Output of a DFT surrogate for materials that may not exist:

Calculations on the (130) surface of orthorhombic AmBiO$_2$S (space group #63) with ML-r2SCAN yield an ionisation energy of 4.30 eV. With ML-r2SCAN, we obtain for the (11$\bar{2}$0) surface of rhombohedral Li$_3$LaMg$_3$As$_4$ (space group #167) an ionisation energy of 4.13 eV. With ML-r2SCAN, we obtain for the (11-20) surface of Sc4GeO8 (space group P63mc) an ionisation energy of 5.82 eV. With ML-r2SCAN, we obtain for the (110) surface of monoclinic Ga$_2$(CN$_2$)$_3$ (space group #12) an ionisation energy of 6.62 eV. With ML-r2SCAN+rVV10, we obtain for the (001) surface of orthorhombic Y$_6$Er$_4$Cd$_{15}$Te$_2$O$_{36}$ (space group #71) (remark: 4f levels left out) an ionisation energy of 5.56 eV. With ML-r2SCAN+rVV10, we obtain for the (121) surface of triclinic Cs$_2$MgZn$_2$Te$_4$ (space group #2) an ionisation energy of 4.57 eV. Calculations on the (110) surface of cubic barium zinc tungstate (space group #225) with ML-r2SCAN+rVV10 yield an ionisation energy of 5.86 eV. With ML-r2SCAN+rVV10, we obtain for the (10$\bar{1}$) surface of monoclinic RuSi$_2$O$_6$ (space group #5) an ionisation energy of 6.73 eV. With ML-r2SCAN, we obtain for the (10$\bar{1}$0) surface of trigonal Ac$_3$YNb$_4$O$_{16}$ (space group #164) an ionisation energy of 6.93 eV. Calculations on the (010) surface of orthorhombic Bi$_2$Li$_{10}$Te$_7$ (space group #44) with ML-r2SCAN+rVV10 yield an ionisation energy of 4.72 eV. Calculations on the (010) surface of monoclinic Na$_2$AlGe(PO$_4$)$_3$ (space group #9) with ML-r2SCAN yield an ionisation energy of 7.00 eV. With ML-r2SCAN, we obtain for the (001) surface of triclinic lithium oxalate (space group #1) an ionisation energy of 6.41 eV.